Values estimated by a neural network for materials that may not exist:

Formula & Space group & Method & Bulk resistivity at room temperature [μΩ-cm] \\
\hline
hexagonal barium tantalum telluride (BaTaTe3) & No. 194 & ML-PBEsol with spin–orbit coupling & 141 \\
orthorhombic europium copper sulfide (Eu2CuS3) & No. 62 & ML-r2SCAN meta-GGA & 87 \\
tetragonal intermetallic La3Sn4Bi & No. 140 & ML-DFT (PBEsol) & 119 \\
tetragonal copper(I) telluride & No. 129 & ML-PBEsol with spin–orbit coupling & 25.6 \\
cubic intermetallic V9SnBi2Pd9 & No. 223 & ML-PBEsol with spin–orbit coupling & 128 \\
tetragonal barium chromium oxide (Ba2CrO4) & No. 139 & ML-r2SCAN meta-GGA & 74 \\
monoclinic molybdenum silicide (Mo3Si4) & No. 8 & ML-r2SCAN meta-GGA & 55 \\
Ti3Ru2OsGe3 & Amm2 & ML-r2SCAN meta-GGA & 110 \\
orthorhombic HfCoSi2Pd5 & No. 47 & ML-r2SCAN meta-GGA & 42.7 \\
triclinic tantalum manganese iron boride (Ta4Mn2FeB9) & No. 1 & ML-r2SCAN meta-GGA & 39.8 \\
monoclinic iridium antimonide (IrSb2) & No. 12 & ML-r2SCAN meta-GGA & 38.9 \\
orthorhombic intermetallic Y2Rh2Zn & No. 71 & ML-r2SCAN meta-GGA & 26.7 \\
tetragonal strontium cobalt phosphide (SrCo2P2) & No. 139 & ML-r2SCAN meta-GGA & 24.9 \\
rhombohedral Ti4CN3 & No. 166 & ML-DFT (PBEsol) & 15.0 \\
Y9Fe9Co4Ni2 & C2/m & ML-r2SCAN meta-GGA & 85 \\
tetragonal intermetallic NiRu & No. 123 & ML-r2SCAN meta-GGA & 11.5 \\
monoclinic intermetallic U2Mn2NiPt6 & No. 11 & ML-DFT (PBEsol) & 58 \\
LaScPdAu & P21/m & ML-DFT (PBEsol) & 49 \\
triclinic Nb3VNi2TeSe13 & No. 1 & ML-r2SCAN meta-GGA & 153 \\
V2CAs MAX phase & - & ML-r2SCAN meta-GGA & 27.5 \\
tetragonal TbZnGeH & No. 129 & ML-r2SCAN meta-GGA & 42.1 \\
tetragonal tantalum nickel germanide (Ta4NiGe) & No. 124 & ML-DFT (PBEsol) & 82 \\
orthorhombic intermetallic PaNiAg4 & No. 63 & ML-r2SCAN meta-GGA & 30.9 \\
tetragonal intermetallic BaSr2Al18Pt3 & No. 107 & ML-r2SCAN meta-GGA & 28.0 \\